Machine-learning estimates for possibly hypothetical materials.

Crystal, Space group, Theory, εs
CsCuUSe3, Cmcm, ML-r²SCAN and r²SCAN+rVV10, 11.6
La2NiGeO6, C2/m, "ML-r²SCAN+U, with HSE06's ε∞", 21.8
K₂Sn₄TeI₈, "I4/m, No. 87", ML-HSEsol, 21.9
Ti₂Zn₂Cd₂Co₂O₁₁, "P-1, No. 2", ML-r2SCAN, 21.7
BaCaSn, "Pnma, No. 62", ML-r2SCAN, 26.0
ordered GdTa₀.₅Nb₀.₅O₄, "I4₁/a, No. 88", ML-r²SCAN and HSE06, 22.1
Na2Sm2IrO7, R-3c, ML-r²SCAN and HSE06, 16.7
RbRh₃S₅, "C2/m, No. 12", ML-r2SCAN, 19.7
YCu₂O₄, "R3, No. 146", ML-PBEsol+U, 18.6
BiMg₂O₄, "P222₁, No. 17", ML-r2SCAN, 16.0
GaCr₃S₅, "P1, No. 1", ML-r²SCAN and PBEsol+U, 22.1
Ba₉Te₆As₄₄, "P2₁/c, No. 14", ML-r2SCAN, 17.2